A fitted model's guesses for known or invented materials (not simulated directly)

Calculations on FrPH [P1] with ML-HSE06 yield a high-frequency dielectric constant ε_∞ of 3.54. With ML-r²SCAN+U, we obtain for the Va_Bi[0] defect in orthorhombic Bi3CrV4O13 [Cmcm, orthorhombic] (Bi-rich limit) an E_form of 2.07 eV. With ML-r2SCAN, we obtain for GaO_x-inserted amorphous SiO2/HfO2 at a cation dose of 10.9×10¹⁴ cm⁻² (remark: a learned potential made the glass; this method failed a lab check; the HfO2 is largely crystalline) a ΔV_th of 0.134 V. Calculations on migration of the oxygen vacancy in orthorhombic BaGe4O9 [Pca21, orthorhombic] (ion charge: -2, path: the easiest) with ML-HSE06 on a learned potential's paths yield a migration energy ΔE_m of 0.75 eV. With ML-r2SCAN, we obtain for monoclinic Ga5Co6Sn10Ge2Rh2 [Pm, monoclinic] a ρ(300 K) of 35.9 μΩ cm. Calculations on melt-quenched amorphous GeO2 with ML-HSE06 (remark: a learned potential made the glass) yield an estimated gap with tail states of 4.85 eV. With ML-r²SCAN+rVV10, we obtain for amorphous Ge20B18Se25S37 (remark: a learned potential made the glass) a Young modulus of 19.1 GPa. With ML-r2SCAN, we obtain for Ba3(BO3)2 [C2/m] a rigidity modulus of 22.7 GPa. Calculations on the gallium antimonide (100)–PtSn2 interface with ML-r2SCAN yield an interface energy per unit area of 0.57 J m⁻². With ML-r²SCAN+rVV10, we obtain for the (110) surface of cubic CoAsTe [P213, cubic] a surface formation energy of 1.32 J m⁻². Calculations on crystalline IrW on top of a-HfO2 with ML-r2SCAN (remark: a learned potential made the glass) yield an unrelaxed interfacial separation energy per unit area of 2.91 J m⁻². With ML-r²SCAN+rVV10 with HSE06 band edges, we obtain for the magnesium tungstate (010)/AgScO2(01-12) heterojunction a hole barrier from MgWO4 into AgScO2 of -1.94 eV.